The numbers that follow are not calculations or measurements: all are machine-learned estimates of what the specified method would give. Some random noise has been added.

In the ML-estimated HSE06 description of orthorhombic Si2N2O with the Zr_i defect sitting right next to one Te atom in place of a host O atom, the defect-pair binding energy (all species neutral, positive for attraction) is 0.2 eV.
Evaluating the bulk-to-interface transfer energy (dopant energy at the best interface site minus that in the semiconductor) for interstitial W sitting between the amorphous Sc0.9Hf0.1O1.55 film and the Si(001) surface (remark: an idealized interface; a learned potential made the glass) with ML-estimated r2SCAN gives 0.1 eV.
Going by ML-estimated HSE06, the neutral-pair binding energy for a complex of one Mg atom in place of a host Si atom and the Mn_Si substitutional defect at nearest-neighbour separation in SiGe, ordered as zinc blende (the real alloy is random) should be about 0.5 eV.
[ML-estimated HSE06] The total neutral-cluster binding energy for a vacant site bordered by one C and three Mg in substitutional positions in Si is 4.2 eV.
In ML-estimated r2SCAN+rVV10, the work of separation associated with a layer of Pb(111) on a substrate of Ti-ended Mn5Si3-type Ti5Si3(10-11) with 10.7 atoms/nm² of Si sandwiched between them (remark: this method has passed no lab check, and failed one on pairs that react) is 1.21 J/m2.
Turning to the dopant-decorated vacancy SiBi3V in Ge (Fd-3m), the ML-estimated HSE06 total binding energy (fully separated minus clustered, neutral charge states throughout) amounts to about 4.6 eV.
The ML-estimated HSE06 pair stabilization energy (energy saved by combining two neutral defects into a neutral complex) for a complex of an interstitial Ni atom and an interstitial Ni atom at nearest-neighbour separation in silicon is 0.7 eV.
Density functional theory with ML-estimated r2SCAN puts the segregation energy (dopant energy at the best interface site minus that inside the semiconductor) for the Al_Ge substitutional defect at the PtIn2 (relaxed from COD 9009697)/Ge(001) interface (remark: an idealized interface) at -1.2 eV.
Next is an extra Mn atom between lattice sites and an extra Zr atom between lattice sites in adjacent positions in the SiGe lattice, where ML-estimated HSE06 puts the neutral-pair binding energy at about 1.29 eV.
In this work, the neutral complex binding energy for the Se-on-Te substitution adjacent to a single Bi atom replacing Cd in CdTe (F-43m) at the ML-estimated HSE06 level is 0.0 eV.
The ML-estimated r2SCAN+rVV10 value of the work of separation after relaxation for the interface between Ag(001) and HfSi(111) (FeB structure) containing Cl at a dose of 1.5e15 cm^-2 (remark: this method has passed no lab check, and failed one on pairs that react) is 0.50 J/m².
Our ML-estimated HSE06 estimate of the total cluster binding energy for a vacancy whose nearest neighbours include one Sn and three In in silicon (remark: all defects neutral) is about 6.0 eV.
With exchange and correlation described by ML-estimated r2SCAN+rVV10, the interfacial work of separation for Pt(001) bonded to PdCoO2(01-12) (delafossite structure) with S at 11.6 atoms per nm² in between (remark: this method has passed no lab check, and failed one on pairs that react) is 1.3 J/m2.
For a single Pd interstitial in the first coordination shell of the S_i defect in ZnTe (F-43m), ML-estimated HSE06 gives the pair binding strength (energy by which the neutral pair lies below its separate neutral constituents) as 1.6 eV.
The association energy (energy released on pairing, with all species neutral) for the nearest-neighbour configuration of one Ta atom in place of a host Ti atom and the Cl-on-O substitution in rutile TiO2, according to ML-estimated HSE06, is 0.7 eV.
Note on one Co atom in an interstitial position at the buried interface of PtTe2-covered Si(110) (remark: an idealized interface): segregation energy (dopant energy at the best interface site minus that inside the semiconductor) with ML-estimated r2SCAN is about -1.8 eV.
ML-estimated HSE06 defect binding energy (pair and separate parts all uncharged, positive means bound) for one Fe atom in place of a host Si atom in the first coordination shell of interstitial vanadium in SiGe, ordered as zinc blende (the real alloy is random): 2.6 eV.
